These calculated values have been blurred a little, so none is exact.

Note that the approximate PBE0 pairing energy for La(Hf)^{1-} + N(O)^{2+} -> (La(Hf)–N(O))^{1+} (isolated defects minus complex) for La on Hf's site next to N on O's site in monoclinic HfO2 (P21/c) (remark: La_Hf–N_O(+1) has rearranged away from the named sites; the host may rearrange around La_Hf–N_O(+1)) is 0.95 eV.
The pairing energy for Fermi level in the middle of the gap (isolated defects minus complex) obtained with approximate HSE for a pair made of a substitutional N impurity at the P site and a substitutional N impurity at the P site (NP–NP) in cubic GaP is about -0.07 eV.
Within the approximate HSE approximation, the pairing energy for Fermi level at the host's own trapped hole's level (isolated defects minus complex) for Y on Zr's site next to Y on Zr's site in HfZrO4 (Pc, an ordered alloy) (remark: the host may rearrange around Y_Zr–Y_Zr(+1); the host may rearrange around Y_Zr(+1)) takes the value 0.79 eV.
Approximate HSE | a pair made of a substitutional Cl impurity at the O site and a substitutional In impurity at the Ga site (ClO–InGa) in beta-Ga2O3 (C2/m) | pairing energy for Fermi level at the host's own trapped hole's level (isolated defects minus complex) | about -0.06 eV
The pairing energy for F(O)^{1-} + P(Si)^{1+} -> (F(O)–P(Si))^{0} (isolated defects minus complex) for a pair made of a substitutional F impurity at the O site and a substitutional P impurity at the Si site (FO–PSi) in HfSiO4 (I41/amd) (remark: the host may rearrange around F_O(-1)), according to approximate r²SCAN, is 2.5 eV.
For the pairing energy for As(Si)^{1+} + Vac(O)^{1+} -> (As(Si)–Vac(O))^{2+} (isolated defects minus complex) for a pair made of a substitutional As impurity at the Si site and an O vacancy defect (AsSi–VO) in quartz (SiO2) (P3221) (remark: the host may rearrange around As_Si–v_O(+2); As_Si–v_O(+2) may not be converged), the approximate r²SCAN value is about 1.6 eV.
With approximate HSE, the pairing energy for Fermi level at the conduction band minimum (isolated defects minus complex) for a pair made of a substitutional Li impurity at the Zn site and a substitutional N impurity at the O site (LiZn–NO) in InGaZnO4 (P2/m, an ordered alloy) is about -0.23 eV.
We report the approximate PBE0 pairing energy for Ge(Y)^{1-} + Zr(Y)^{0} -> (Ge(Y)–Zr(Y))^{1-} (isolated defects minus complex) for a pair made of a substitutional Ge impurity at the Y site and a substitutional Zr impurity at the Y site (GeY–ZrY) in cubic Y2O3 (Ia-3) as 0.53 eV.
Next is a pair made of a substitutional F impurity at the O site and a substitutional N impurity at the O site (FO–NO) in InGaZnO4 (P2/m, an ordered alloy) (remark: F_O–N_O(+4) may not be converged; the host may rearrange around N_O(+3); N_O(+3) may not be converged), where approximate HSE puts the pairing energy for F(O)^{1+} + N(O)^{3+} -> (F(O)–N(O))^{4+} (isolated defects minus complex) at -1.3 eV.
The approximate HSE number for the pairing energy for Si(Ga)^{1+} + H(i)^{1+} -> (Si(Ga)–H(i))^{2+} (isolated defects minus complex) of a pair made of a substitutional Si impurity at the Ga site and H at an interstitial site (Si(Ga)–H(i)) in zincblende GaP (F-43m) is about -0.32 eV.
The approximate HSE value of the pairing energy for Fermi level at the valence band maximum (isolated defects minus complex) for a pair made of an Al vacancy defect and H at an interstitial site (Vac(Al)–H(i)) in alpha-Al2O3 (remark: the host may rearrange around v_Al–H_i(+2); v_Al(+3) can rearrange into a lower defect; the host may rearrange around v_Al(+3); v_Al can rearrange into a lower defect) is about 0.85 eV.
For a system consisting of a vacancy of O next to interstitial H in HfSiO4 (I41/amd), the approximate PBE0 pairing energy for Vac(O)^{0} + H(i)^{1-} -> (Vac(O)–H(i))^{1-} (isolated defects minus complex) is 0.61 eV.
Approximate HSE predicts the pairing energy for Fermi level at the valence band maximum (isolated defects minus complex) for P on Si's site next to Y on Hf's site in HfSiO4 (I41/amd) to be 0.12 eV.
Within the approximate HSE approximation, the pairing energy for Fermi level in the middle of the gap (isolated defects minus complex) for a pair made of a substitutional Ag impurity at the Zn site and a substitutional Mg impurity at the Zn site (AgZn–MgZn) in wurtzite ZnO (P63mc) takes the value about 0.03 eV.
